These notes report only estimates from a machine-learned model of what the named methods would give, not calculations or measurements. Some random noise has been added.

The binding energy (neutral pair relative to its separate neutral parts, positive if bound) obtained with ML-estimated HSE06 for Na occupying one Zn site and Cr at an interstitial site on neighbouring sites in ZnO (P63mc) is about 4.1 eV.
Next is the N interstitial as a nearest neighbour of Bi substituting for P in GaP (remark: all defects neutral), where ML-estimated HSE06 puts the binding energy at 0.2 eV.
For the defect binding energy (pair and separate parts all uncharged, positive means bound) of substitutional Hf on the Si site next to the Te_O substitutional defect in SiO2, ML-estimated HSE06 yields about 0.2 eV.
Q: What is the ML-estimated HSE06 pair binding energy for tetragonal SrTiO3 with an interstitial Ta atom sitting right next to Na substituting for Ti (remark: all defects neutral)? A: 6.5 eV.
For the F interstitial and Ni at an interstitial site in adjacent positions in the bulk 2H-MoS2 lattice, ML-estimated HSE06 gives the neutral-pair binding energy as 1.51 eV.
Density functional theory with ML-estimated HSE06 puts the pairwise binding energy for a vacancy on the O sublattice next to Ba on the Ti sublattice in anatase TiO2 (remark: all defects neutral) at 5.4 eV.
Based on ML-estimated HSE06, the complex binding energy (sum of the two neutral formation energies minus that of the neutral pair) for an extra Au atom between lattice sites and the Cu_i defect on neighbouring sites in rutile TiO2 is estimated at about 1.6 eV.
Estimated pair binding energy (energy of the isolated neutral defects minus that of the neutral pair) for the Ti_i defect directly beside one P atom in place of a host Ga atom in wurtzite GaN (ML-estimated HSE06): about 0.8 eV.
Entry for a pair of adjacent defects in hafnon, HfSiO4 comprising a single Si vacancy and the Mo-on-Hf substitution: ML-estimated HSE06 binding energy (drop in energy from two distant neutral defects to one neutral pair) = about 3.3 eV.
The binding energy (drop in energy from two distant neutral defects to one neutral pair) for Cr at an interstitial site directly beside interstitial Au in La2O3, according to ML-estimated HSE06, is about 4.0 eV.
Method: ML-estimated HSE06; property: pairing energy (isolated neutral defects minus neutral pair, positive if bound); structure: a complex of the Ag-on-Ga substitution and O occupying one As site at nearest-neighbour separation in GaAs (F-43m); value: 1.4 eV.
The pair dissociation energy (energy needed to split the neutral pair into isolated neutral defects) for the Cl_C substitutional defect adjacent to the Ru interstitial in C (Fd-3m), according to ML-estimated HSE06, is about 3.10 eV.
With ML-estimated HSE06, the pair binding strength (energy by which the neutral pair lies below its separate neutral constituents) for the V_O defect immediately neighbouring W occupying one Zr site in HfZrO4 (Pc) is 2.1 eV.
We report the ML-estimated HSE06 pair binding energy for the Ag adatom and Ru on the W sublattice side by side in monolayer WSe2 (remark: all defects neutral) as about 1.2 eV.
Applied to an extra H atom between lattice sites as a nearest neighbour of one Li atom in an interstitial position in InGaZnO4, ML-estimated HSE06 gives the pair binding strength (energy by which the neutral pair lies below its separate neutral constituents) as 1.0 eV.
